Estimated by a model fitted to DFT

| compound | system | method | remark | result |
|---|---|---|---|---|
| m-HfO2 | nearest-neighbour configuration of a single N interstitial and an extra Cu atom between lattice sites | surrogate HSE06 | - | pair binding energy at total charge +1 0.82 eV |
| β-SiC | Cd_C-Pt_Si pair | ML-estimated HSE06 | shallow levels aren't counted | position of the 0/-1 level above the VBM 1.32 eV |